Surrogate-model predictions

Within surrogate r²SCAN+rVV10, a hexagonal LaGa2(10-12)/tetragonal NbIr(110) junction is found to have a work of separation of 3.09 J/m².